Surrogate-model predictions for known or invented materials (not first-principles results).

compound	theory	remark	interfacial cleavage energy [J m⁻²]
Cd(0001)–Mo2C(110) (ζ-Fe2N type) interface	ML-r2SCAN+rVV10	this method failed a lab check	2.43